Machine-learned estimates follow: all values approximate what the named method would give, and none is a calculation or measurement. Some random noise has been added.

The surrogate r²SCAN functional places the segregation energy (best interface site versus semiconductor bulk, negative values favour pile-up) for substitutional Se on the Si site in the interfacial region of Nb3Sn/Si(110) (remark: an idealized interface) at -1.61 eV.
Based on surrogate r²SCAN, the interface segregation energy (lowest-energy interface site minus semiconductor bulk site) for a substitutional Sn atom at the interface between ZrSi and Si(110) (remark: an idealized interface) is estimated at -0.08 eV.
Note on one B atom in an interstitial position placed at the Ca5Ge3-on-SiGe(001) interface (remark: an idealized interface): bulk-to-interface transfer energy (dopant energy at the best interface site minus that in the semiconductor) with surrogate r²SCAN is -2.9 eV.
Result for a substitutional B atom at the junction of Pt2Ge and Si(111) (remark: an idealized interface), surrogate r²SCAN level, bulk-to-interface transfer energy (dopant energy at the best interface site minus that in the semiconductor): 0.0 eV.
The surrogate r²SCAN value of the segregation energy (negative when the best interface site is more stable than a site inside the semiconductor) for a substitutional P atom at the boundary between Si(111) and a film of HfRh3 (relaxed from COD 1537856) (remark: an idealized interface) is -0.9 eV.
At the surrogate r²SCAN level, the dopant segregation energy (best interface site relative to the semiconductor interior, negative if the interface is preferred) for one Sc atom in an interstitial position sitting between the VGe2 film and the Ge(110) surface (remark: an idealized interface) is about -2.6 eV.
For a single Li interstitial at the interface between Cr3Si and Si(001) (remark: an idealized interface), surrogate r²SCAN gives the bulk-to-interface segregation energy as about -0.8 eV.
Evaluating the best-site segregation energy (interface minus semiconductor interior) for one C atom in an interstitial position at the interface of Si(110) with an overlayer of CoSi2 (fluorite type) (remark: an idealized interface) with surrogate r²SCAN gives about -2.12 eV.
Within the surrogate r²SCAN approximation, the minimum segregation energy (interface minus semiconductor interior, at the most favourable site) for Sb occupying one Si site placed at the HfGa3-on-Si(110) interface (remark: an idealized interface) takes the value -0.99 eV.
Within surrogate r²SCAN, the segregation energy (negative when the best interface site is more stable than a site inside the semiconductor) for Be substituting for Ge at the interface of Ge(001) with an overlayer of HfW2 (remark: an idealized interface) comes to about -1.3 eV.
The table lists the surrogate r²SCAN segregation energy (final minus initial energy as the dopant leaves the semiconductor interior for the best interface site) for the N-on-Si substitution sitting between the HfGe film and the Si(111) surface (remark: an idealized interface) as -3.5 eV.
For Bi substituting for Si in the interfacial region of Sn/Si(110) (remark: an idealized interface), the interfacial segregation energy (energy at the preferred interface site, taking the semiconductor interior as zero) at the surrogate r²SCAN level of theory is about -0.8 eV.
Property: segregation energy per atom (most stable interface position minus a position inside the semiconductor); system: B at a site normally held by Si at the interface between Ta3Sn and Si(111) (remark: an idealized interface); surrogate r²SCAN value: about -1.6 eV.
In this work, the interface segregation energy (lowest-energy interface site minus semiconductor bulk site) for a substitutional Sb atom at the interface of Si(001) with an overlayer of Ga0.9Al0.1O1.5 (remark: an idealized interface; a learned potential made the glass) at the surrogate r²SCAN level is -0.3 eV.
